Properties predicted by machine learning for real and hypothetical materials

Formula, Symmetry, Method, S-wave velocity VS [km/s]
Sr2Ca2Sb2S, I4/mmm, ML-r2SCAN+rVV10, 2.73
Ga2SbN3, Cmc21, ML-r²SCAN, 3.30